# Values estimated by a neural network for known or invented materials

ML-r²SCAN+rVV10 run on MnSe2 in bilayer form (remark: this method failed a lab check) finished: work of adhesion = 0.316 J m⁻²
ML-r²SCAN with HSE06 band edges run on Si(001)/Ti5Sn3 interface (remark: this method failed a lab check) finished: barrier height ΦBn = 0.34 eV
ML-r²SCAN+rVV10 with HSE06 band edges run on CrAuSe4 (space group P2/m), substitutional Ba impurity at the Au site, at the allowed chemical potentials that minimize its formation energy (remark: further charges may be stable) finished: energy of defect formation with the Fermi level at the gap centre = 3.31 eV
ML-r²SCAN+rVV10 run on CaPtC4N4 (space group I4/m) finished: mh* = 2.50 m_e
ML-r2SCAN run on NbCrYCaO6 (space group Pc) finished: estimated band gap = 0.48 eV
ML-r²SCAN+rVV10 run on Ag2NaFr3Sb2 (space group Pm) finished: mh* = 1.70 m_e
ML-r²SCAN+rVV10 run on KNaTiCl6 (space group P21), (10-2) surface finished: E_surf = 0.19 J m⁻²
ML-HSE06 with spin–orbit coupling run on Si/In0.125Al0.125Ga0.75P on GaAs(110) (remark: this method failed a lab check) finished: VBO (Si relative to In0.125Al0.125Ga0.75P) = 0.31 eV
ML-r²SCAN+rVV10 run on amorphous Al94Zn6 oxynitride with 30% N (remark: a learned potential made the glass) finished: Young's modulus (Y) = 179 GPa
ML-RPBE run on (010) ZnRa2Sb2 surface (space group Ibam) finished: DFT (RPBE) adsorption energy for H* = 0.82 eV
ML-r2SCAN run on Ba2Te3O10 (space group P1), 300 K finished: monoisotopic lattice thermal conductivity = 1.17 W m-1 K-1
ML-r2SCAN run on amorphous Bi42B37Si21 oxide (remark: a learned potential made the glass) finished: static relative permittivity εr = 12.9
ML-r²SCAN+rVV10 run on tetragonal ZrO2(100) on tetragonal Hf3Si2(110) (remark: this method failed a lab check) finished: interfacial work of separation = 2.78 J m⁻²
ML-PBEsol run on EuNi3Sn3Te3PdSe (space group Pmn2_1) finished: bulk modulus B = 84 GPa
ML-HSE06 run on Zn3Hf3N (space group Fd-3m) finished: estimated band gap = 0.00 eV
ML-HSE06 run on Ca3BaF8 (space group Pm-3m) finished: electronic dielectric constant = 2.18